Surrogate-model predictions

## Pm-3m Ca3SnO(110) on F-43m Li2AgSb(110)
estimated r2SCAN+rVV10 results
interfacial work of separation: 1.03 J/m²

## P6₃/mmc Re(101̄1) grown on P6₃/mmc Ti₂AlC(0001)
estimated r2SCAN+rVV10 results
interfacial work of separation: 5.75 J/m²

## Fm3̄m TaN(100) grown on P4₂/mnm Ti₂N(210)
estimated r2SCAN+rVV10 results
interfacial work of separation: 3.89 J/m²

## P4₂/mnm IrO₂(101) grown on I4/mmm Ca₄As₂O(001)
estimated r2SCAN+rVV10 results
remark: this method failed a lab check: work of separation
interfacial work of separation: 1.75 J/m²

## P6/mmm AlB₂(101̄2) grown on Fmmm Cs₂P₃(001)
estimated r2SCAN+rVV10 results
remark: this method failed a lab check: work of separation
interfacial work of separation: 0.37 J/m²

## Fd3̄m SrPd₂(111) grown on C2/m TiO(001)
estimated r2SCAN+rVV10 results
interfacial work of separation: 1.76 J/m²

## P4/nmm TmOI(001) grown on R3̄m Ba₃As₂O₈(011̄2)
estimated r2SCAN+rVV10 results
interfacial work of separation: 0.26 J/m²

## Pnma GdAlO₃(100) grown on P2/c ScTaO₄(110)
estimated r2SCAN+rVV10 results
interfacial work of separation: 2 J/m²

## I4/mmm TiAl₃(001) grown on P6₃mc PbI₂(0001)
estimated r2SCAN+rVV10 results
remark: this method failed a lab check: work of separation
interfacial work of separation: 0.76 J/m²

## Pnma Pt₂Ge₃(100) grown on I4/mcm V₅Si₃(101)
estimated r2SCAN+rVV10 results
interfacial work of separation: 3.7 J/m²

## P6₃/mmc Zr(101̄1) grown on Pnma ThS₂(100)
estimated r2SCAN+rVV10 results
remark: this method failed a lab check: work of separation
interfacial work of separation: 2.3 J/m²

## Pmmn Cu₃Al(001) grown on R3m Sb₂TeSe₂(0001)
estimated r2SCAN+rVV10 results
remark: this method failed a lab check: work of separation
interfacial work of separation: 0.76 J/m²

## P4/mmm TiAlN2(001) [rock salt (100)] on Cmcm LaRh(111)
estimated r2SCAN+rVV10 results
interfacial work of separation: 2.09 J/m²

## P6₃/mmc NiSb(101̄1) grown on P2₁/c SrNb₂O₆(011)
estimated r2SCAN+rVV10 results
remark: this method failed a lab check: work of separation
interfacial work of separation: 1.11 J/m²

## Fd-3m LaPt2(111) on Pnma GeSe(100)
estimated r2SCAN+rVV10 results
remark: this method failed a lab check: work of separation
interfacial work of separation: 1.73 J/m²

## Im-3m Nb(110) on P63mc MgTe(11-20)
estimated r2SCAN+rVV10 results
remark: this method failed a lab check: work of separation
interfacial work of separation: 1.52 J/m²

## Pna2₁ CdP₂(100) grown on P4₁2₁2 MgAs₄(100)
estimated r2SCAN+rVV10 results
interfacial work of separation: 0.82 J/m²

## P3̄m1 Ag₂F(011̄1) grown on Cmcm YGe₃(010)
estimated r2SCAN+rVV10 results
interfacial work of separation: 2.85 J/m²

## Fm3̄m MnS(100) grown on Immm Li₂PdO₂(001)
estimated r2SCAN+rVV10 results
interfacial work of separation: 1.01 J/m²

## P6/mmm YbSi₂(101̄1) grown on Pmmn RuB₂(110)
estimated r2SCAN+rVV10 results
interfacial work of separation: 2.5 J/m²

## P4/nmm SmSF(001) grown on P4/nmm BiOI(001)
estimated r2SCAN+rVV10 results
interfacial work of separation: 0.39 J/m²

## Im-3m K(110) on P-4m2 Si3Ge(110) [diamond structure (100)]
estimated r2SCAN+rVV10 results
remark: this method failed a lab check: work of separation
interfacial work of separation: 1.54 J/m²

## P3̄m1 PtSe₂(0001) grown on R3m NiS(101̄1)
estimated r2SCAN+rVV10 results
interfacial work of separation: 0.31 J/m²

## Pm-3m NdCd(100) on Pmc21 InGaN2(010) [wurtzite (10-10)]
estimated r2SCAN+rVV10 results
remark: this method failed a lab check: work of separation
interfacial work of separation: 3 J/m²